Approximate values from a learned model for materials that may not exist.

Q: What does ML-DFT-r2SCAN give for Sr6Ca18Ag8As3S (I-4m2)?
A: The predicted VBM–CBM gap is 0.00 eV.

Q: What does ML-r²SCAN+rVV10 give for InGeSbSe glass (atomic ratio In:Ge:Sb:Se = 16:22:14:48) (remark: a learned potential made the glass)?
A: The ΔEf is -0.23 eV/atom.

Task: estimate the ML-r²SCAN with hybrid band edges result for Si with a B0.6Be0.4O1.11N0.12 overlayer (remark: a learned potential made the glass; this method failed a lab check).
Answer: CBO (insulator relative to the semiconductor) 3.02 eV

Task: estimate the ML-r²SCAN+rVV10 result for the 1L-MoSi2N4/Bi(0001) interface.
Answer: work of separation without relaxation 0.24 J m⁻²

Task: estimate the ML-r²SCAN with HSE06 band edges result for a gold-for-oxygen substitution in MgZnO2 (Pmc21) (in the growth that favours it most) (remark: further charges may be stable).
Answer: E_form (EF at midgap) 3.20 eV

Task: estimate the ML-DFT-r2SCAN result for the EuAl3(11-24) surface (P63/mmc).
Answer: E_vac − EF 3.56 eV

Task: estimate the ML-DFT-r2SCAN result for crystalline IrTc on top of ZrO2, with 4.5 O/nm² at the interface (remark: a learned potential made the glass; this method failed a lab check).
Answer: effective workfunction Φ_eff 4.98 eV

Q: What does ML-r²SCAN+rVV10 give for the 1L-PtSe2/RhTe2 interface?
A: The work of separation without relaxation is 0.38 J m⁻².

Q: What does ML-RPBE give for the Mg3Pd13(111) surface (Amm2)?
A: The RPBE adsorption energy of H is -0.49 eV.

Q: What does an ML model of a dielectric-dependent hybrid + SOC give for β-Al1.5In0.25Ga0.25O3/β-Al0.75Ga1.25O3 on β-Al1.25Ga0.75O3(−201) (remark: this method failed a lab check)?
A: The conduction band offset Ec(second layer) − Ec(first layer) is -0.36 eV.

Task: estimate the ML-r²SCAN+rVV10 with HSE06 band edges result for a copper-for-zinc substitution in CsLiZnSe2 (I-4m2) (remark: further charges may be stable).
Answer: (-1/0) thermodynamic transition level above the valence band edge 1.15 eV

Q: What does ML-r²SCAN with HSE06 band edges give for an iron-for-gallium substitution in GaAlO3 (R32) (in the growth that favours it most) (remark: further charges may be stable)?
A: The E_form (EF at midgap) is 0.30 eV.

Q: What does ML-DFT-HSE06 give for the MnSbO4·Li2O(001) surface (C2/c) (from the bulk band edges)?
A: The valence band maximum below the vacuum level is 6.95 eV.

Task: estimate the ML-r²SCAN+rVV10 with HSE06 band edges result for an orthorhombic V3B4(001) contact to cubic GaP(110), fit 2 (remark: this method failed a lab check).
Answer: electron injection barrier 1.33 eV

Q: What does ML-DFT-r2SCAN give for the (100) surface of HgCd3S4 (P-43m)?
A: The surface formation energy is 0.48 J m⁻².

Q: What does ML-r²SCAN+rVV10 give for the TaNi3(111) surface (Pm-3m)?
A: The surface formation energy is 2.28 J m⁻².

Task: estimate the ML-DFT-r2SCAN result for NiTi on amorphous HfSiO4 with 7 O/nm² between them (remark: a learned potential made the glass).
Answer: ideal work of separation with unrelaxed surfaces 2.29 J m⁻²

Task: estimate the ML-r²SCAN+rVV10 result for Zn–Lu–O–N glass (30.6 at.% Zn, 20.4 at.% Lu, 24.5 at.% O and 24.5 at.% N) (remark: a learned potential made the glass).
Answer: E-modulus 104 GPa

Task: estimate the ML-DFT-r2SCAN result for amorphous Zr68B29Nb3 (remark: a learned potential made the glass).
Answer: density ρ 6.25 g cm⁻³

Task: estimate the ML-DFT-r2SCAN result for Zr12Ti4Nb8V21Co27 (Amm2).
Answer: compression modulus 172 GPa

Q: What does ML-DFT-r2SCAN give for Mg6Ag2Cu (P-3m1)?
A: The free-carrier plasma frequency is 6.97 eV.

Q: What does ML-DFT-r2SCAN give for a neutral cadmium-site vacancy in Sc6CdRh2Pb3Se16 (Fd-3m) (Cd-rich)?
A: The defect formation enthalpy ΔHf is 1.99 eV.

Q: What does ML-DFT-r2SCAN give for the Ba3Sr6Sn2PbBr16Cl8(2-12) surface (P-1)?
A: The valence band maximum below the vacuum level is 6.22 eV.

Task: estimate the ML-DFT-r2SCAN result for the (101) surface of Rb2PtBr4 (I4/mmm).
Answer: surface formation energy 0.10 J m⁻²

Task: estimate the ML-r²SCAN+rVV10 result for Zn–Si–Ga–O glass (23.8 at.% Zn, 15 at.% Si, 2.9 at.% Ga and 58.2 at.% O) (remark: a learned potential made the glass).
Answer: ΔEf -2.23 eV/atom

Q: What does ML-DFT-r2SCAN give for LuGaO3 (Pnma) (at 300 K)?
A: The lattice thermal conductivity κ_pure of isotopically pure material is 6.1 W/m·K.

Q: What does an ML model of a dielectric-dependent hybrid + SOC give for the interface of β-(In0.25Ga0.75)2O3 with β-Ga2O3, strained to β-Al0.75In0.5Ga0.75O3 (010) (remark: this method failed a lab check)?
A: The conduction band offset Ec(second layer) − Ec(first layer) is 0.39 eV.

Q: What does ML-DFT-r2SCAN give for CaPtCuAl5 (Imm2)?
A: The compression modulus is 92 GPa.

Q: What does ML-r²SCAN with HSE06 band edges give for a native oxygen interstitial in Ba6Ge2TeO15 (P-31m) (remark: further charges may be stable)?
A: The (0/+1) thermodynamic transition level above the valence band edge is 0.91 eV.

Task: estimate the ML-r²SCAN and r²SCAN+rVV10 result for Sr3P2 (Pnma).
Answer: static dielectric constant 16.2

Q: What does ML-r²SCAN+rVV10 give for a cubic TiIr3(110)/trigonal CaI2(0001) stack (remark: this method failed a lab check)?
A: The work of separation per unit area is 0.62 J m⁻².

Task: estimate the ML-r²SCAN+rVV10 result for Na3Pa3AlMo3SeBr19 (P42mc).
Answer: enthalpy of formation -1.35 eV/atom